cubic TiC (100) covered by hexagonal Hf (10-10) / ML-r2SCAN+rVV10 / contact potential: -0.6 eV
cubic Cu (100) covered by cubic Cu (100), coincidence cell 2 / ML-r2SCAN+rVV10 / contact potential: 0.0 eV
cubic Ta (100) covered by tetragonal TaRu (101) / ML-r2SCAN+rVV10 / contact potential: 0.7 eV
cubic Mo (110) covered by tetragonal Sn (110) / ML-r2SCAN+rVV10 / contact potential: -0.2 eV
cubic HfRu (110) covered by orthorhombic TiB (001) / ML-r2SCAN+rVV10 / contact potential: -0.6 eV
P-421c Pd4S(001) on P63/mmc Zr(0001) / ML-r2SCAN+rVV10 / contact potential: 0.3 eV
hexagonal Rh (0001) covered by cubic Pb (111) / ML-r2SCAN+rVV10 / contact potential: -1.4 eV
tetragonal WB (001) covered by orthorhombic TiSi (110) / ML-r2SCAN+rVV10 / contact potential: -0.6 eV
hexagonal La (0001) covered by hexagonal Cd (0001) / ML-r2SCAN+rVV10 / contact potential: 0.5 eV
Im-3m Na(111) on P63/mmc Ru(10-10), fit 2 / ML-r2SCAN+rVV10 / contact potential: -2.2 eV
rhombohedral Bi3Se4 (0001) covered by hexagonal Zr (10-11) / ML-r2SCAN+rVV10 / contact potential: -1.0 eV
P4/mmm MnPd(110) on Pm-3m Ba3SnO(110) / ML-r2SCAN+rVV10 / contact potential: 2.5 eV
Fm-3m TaC(100) on P6/mmm SrPd5(10-10), fit 2 / ML-r2SCAN+rVV10 / contact potential: -1.7 eV
tetragonal ZrH2 (101) covered by orthorhombic PtSi (011) / ML-r2SCAN+rVV10 / contact potential: 1.2 eV
orthorhombic NiSb2 (110) covered by tetragonal Hf2Si (001) / ML-r2SCAN+rVV10 / contact potential: -0.3 eV
I41/amd Mo2N(001) on P213 CoSi(100) / ML-r2SCAN+rVV10 / contact potential: -0.9 eV
cubic V3Si (100) covered by monoclinic TaSe3 (10-1) / ML-r2SCAN+rVV10 / contact potential: 1.3 eV
tetragonal TiH2 (101) covered by cubic ZrC (100) / ML-r2SCAN+rVV10 / contact potential: -0.1 eV
tetragonal CuAl2 (110) covered by cubic YP (100) / ML-r2SCAN+rVV10 / contact potential: -0.5 eV
tetragonal Co2B (110) covered by hexagonal WC (10-10) / ML-r2SCAN+rVV10 / contact potential: 0.8 eV
cubic Co2MnSi (110) covered by orthorhombic BaAg2 (011) / ML-r2SCAN+rVV10 / contact potential: -2.4 eV
P63/mmc Zr2InN(0001) on Pm-3m ThTe(110) / ML-r2SCAN+rVV10 / contact potential: 2.0 eV
monoclinic TaSb2 (20-1) covered by cubic LaS (100) / ML-r2SCAN+rVV10 / contact potential: -2.8 eV
cubic PdGa (100) covered by cubic Au (100) / ML-r2SCAN+rVV10 / contact potential: 0.6 eV